At the ML-r²SCAN level, a neutral Co vacancy defect in orthorhombic Co3Pt5 (space group Cmmm, No. 65) (Co-rich growth conditions) shows an E_f of 1.3 eV.
According to ML-r²SCAN, a neutral O vacancy defect in trigonal C12H26N6O8 (space group P31m, No. 157) (O-rich growth conditions) has an E_f of 3.1 eV.
At the ML-r²SCAN+U level, a neutral O vacancy defect in tetragonal Zr7RuMo8O32 (space group I-42m, No. 121) (O-rich growth conditions) shows an E_f of 4.5 eV.
At the ML-r²SCAN level, a neutral O vacancy in CrGaO2 (space group P63/mmc) (O-rich) shows an E_f of 4.6 eV.
According to ML-r²SCAN, a neutral N vacancy defect in tetragonal Hf4CN3 (space group P4/mmm, No. 123) (N-rich growth conditions) has an E_f of 3.2 eV.
According to ML-r²SCAN, a neutral Se vacancy in Cu3SeS2 (space group P63/mmc) (Se-rich) has an E_f of 1.2 eV.
According to ML-r²SCAN, a neutral S vacancy defect in tetragonal AgZn2GaS4 (space group I-42m, No. 121) (S-rich growth conditions) has an E_f of 3.0 eV.
According to ML-r²SCAN, a neutral S vacancy defect in rhombohedral Mg4IrS6 (space group R-3c, No. 167) (S-rich growth conditions) has an E_f of 1.7 eV.
At the ML-r²SCAN level, a neutral Ca vacancy defect in orthorhombic Ca2Au3 (space group Cmcm, No. 63) (Ca-rich growth conditions) shows an E_f of 2.7 eV.
At the ML-r²SCAN level, a neutral Th vacancy in Pt2ThGa (space group I4/mmm) (Th-rich) shows an E_f of 3.3 eV.
At the ML-r²SCAN level, a neutral O vacancy defect in monoclinic Pr2GeO5 (space group P21/c, No. 14) (O-rich growth conditions) shows an E_f of 3.5 eV.
According to ML-r²SCAN, a neutral Ni vacancy defect in trigonal Pd9Ni3B (space group P-3m1, No. 164) (Ni-rich growth conditions) has an E_f of 1.0 eV.
According to ML-r²SCAN, a neutral Ta vacancy in Ta3V2Ir10 (space group Pnma) (Ta-rich) has an E_f of 3.9 eV.
At the ML-r²SCAN level, a neutral O vacancy defect in orthorhombic Cd3Hf2O7 (space group Ccce, No. 68) (O-rich growth conditions) shows an E_f of 4.3 eV.
According to ML-r²SCAN, a neutral Sc vacancy defect in tetragonal LaScSi (space group I4/mmm, No. 139) (Sc-rich growth conditions) has an E_f of 1.8 eV.
According to ML-r²SCAN, a neutral O vacancy defect in monoclinic KNa11GaV3O16 (space group Cm, No. 8) (O-rich growth conditions) has an E_f of 1.1 eV.
According to ML-r²SCAN+rVV10, a neutral O vacancy defect in triclinic Cr2Ga2As2HS4O24 (space group P1, No. 1) (O-rich growth conditions) has an E_f of 1.8 eV.
According to ML-r²SCAN, a neutral B vacancy defect in tetragonal Ag2InBS4 (space group I-4, No. 82) (B-rich growth conditions) has an E_f of 3.5 eV.
According to ML-r²SCAN, a neutral Gd vacancy defect in orthorhombic Gd3Pt2Zn2Ge4 (space group Immm, No. 71) (Gd-rich growth conditions) has an E_f of 3.9 eV.
According to ML-r²SCAN, a neutral Sc vacancy defect in rhombohedral Sc4Ag3Al (space group R-3m, No. 166) (Sc-rich growth conditions) has an E_f of 1.7 eV.
According to ML-r²SCAN+U, a neutral O vacancy defect in monoclinic CaCoSi2O6 (space group C2/c, No. 15) (O-rich growth conditions) has an E_f of 6.0 eV.
At the ML-r²SCAN level, a neutral Au vacancy defect in tetragonal Ca2Ga2Sn7Au2 (space group P4mm, No. 99) (Au-rich growth conditions) shows an E_f of 0.9 eV.
At the ML-r²SCAN level, a neutral Te vacancy defect in trigonal Pt2GaTe3 (space group P-3m1, No. 164) (Te-rich growth conditions) shows an E_f of 2.0 eV.
According to ML-HSE, a neutral O vacancy in RbCO2N5 (space group Cc) (O-rich) has an E_f of 1.3 eV.
At the ML-r²SCAN level, a neutral O vacancy in Ca8HgGe15O40 (space group Pm) (O-rich) shows an E_f of 0.6 eV.
According to ML-r²SCAN, a neutral O vacancy defect in monoclinic Al6O8(O2) (space group C2/m, No. 12) (O-rich growth conditions) has an E_f of 1.5 eV.
According to ML-r²SCAN, a neutral Cu vacancy in Cu3NbNi4 (space group I-42m) (Cu-rich) has an E_f of 1.2 eV.
According to ML-r²SCAN, a neutral C vacancy defect in monoclinic C7H7CoNO6 (space group C2/c, No. 15) (C-rich growth conditions) has an E_f of 1.1 eV.
At the ML-r²SCAN level, a neutral B vacancy defect in orthorhombic TiAuB (space group Cmcm, No. 63) (B-rich growth conditions) shows an E_f of 2.2 eV.
At the ML-r²SCAN level, a neutral Sc vacancy defect in monoclinic Ca2ScF7 (space group P21/c, No. 14) (Sc-rich growth conditions) shows an E_f of 16.5 eV.
At the ML-r²SCAN level, a neutral O vacancy defect in orthorhombic GdSc3(BO3)4 (space group P212121, No. 19) (O-rich growth conditions) shows an E_f of 6.4 eV.
According to ML-r²SCAN+rVV10, a neutral Y vacancy defect in orthorhombic Y5Ge4Te (space group Pmmn, No. 59) (Y-rich growth conditions) has an E_f of 3.1 eV.